# Values estimated by a neural network for real and hypothetical materials

We ran ML-r2SCAN meta-GGA on monoclinic CaGeSe₂ [P2₁/m, monoclinic] and found that its modulus of rigidity is 27.5 GPa.
We ran ML-r2SCAN meta-GGA on amorphous Zn72Si23Zr5 oxide (remark: a learned potential made the glass) and found that its ε(0) is 10.8.
When the Pt(100)–single-layer PdSe₂ interface is calculated with ML-r2SCAN+rVV10 with HSE06 band edges (remark: this method failed a lab check), the electron injection barrier is 0.96 eV.
We ran ML-RPBE on the (210) face of orthorhombic YPd₂P [Pmma, orthorhombic] and found that its RPBE ΔE_ads(*H) is -0.26 eV.
When tetragonal Sr₄SiTeSe [I-4, tetragonal] is calculated with ML-r2SCAN+rVV10, the bulk modulus B is 34.3 GPa.
When rhombohedral MnTi(PO₄)₂ [R3, rhombohedral] is calculated with ML-HSE06 hybrid DFT, the estimated Eg is 2.67 eV.
When the (0001) surface of Mg2Hf5P4 [P-3m1] is calculated with an ML model of the study of adsorption in HSE06+D4 (starting from r2SCAN's structures), the HSE06-D4 Ead of Cl is -2.11 eV.
When Pbca PdSe2(001) on Cc Cu2GeSe3(010) is calculated with ML-r2SCAN+rVV10 (remark: this method failed a lab check), the interfacial work of separation is 0.35 J m⁻².
When amorphous SiO2/HfO2 with an oxide layer of 75% Nb and 25% Sn is calculated with ML-r2SCAN meta-GGA (remark: a learned potential made the glass; this method failed a lab check; the HfO2 is largely crystalline), the ΔVt is -0.217 V.
When the β-AlₓIn₁₋ₓGaO₃ (x = 0.5)/β-(AlₓGa₁₋ₓ)₂O₃ (x = 0.625) heterojunction, coherently strained to (−201)-oriented β-Al₀.₇₅In₀.₅Ga₀.₇₅O₃ is calculated with an ML model of a dielectric-dependent hybrid + SOC (remark: this method failed a lab check), the Ec(β-Al₁.₂₅Ga₀.₇₅O₃) - Ec(β-Al₀.₅In₀.₅GaO₃) is 0.74 eV.
We ran ML-r2SCAN meta-GGA on Ti with In in solid solution (650 K) and found that its free energy of grain boundary segregation is -0.23 eV.
When a neutral vacant calcium site (Va_Ca) in orthorhombic CaTa₂O₆ (under calcium-rich conditions) is calculated with ML-r2SCAN meta-GGA, the ΔEf is 11.34 eV.
We ran ML-r2SCAN meta-GGA on amorphous Co–Ga–B (53 at.% Co, 11 at.% Ga and 36 at.% B) (remark: a learned potential made the glass; the modulus is about 15% above a fully relaxed glass's) and found that its E-modulus is 194 GPa.
When the (10-11) face of rhombohedral SrSc₆Hf₇N₁₄ [R-3, rhombohedral] is calculated with ML-r2SCAN meta-GGA, the electron work function is 2.31 eV.
When triclinic S₁₉H₁₂ClN₃O [P-1, triclinic] is calculated with ML-r2SCAN+rVV10, the effective mass of electrons is 4.8 m₀.
We ran ML-r2SCAN meta-GGA on hexagonal Ti₂MnN₃ [P6₃/mmc, hexagonal] and found that its bulk modulus B is 230 GPa.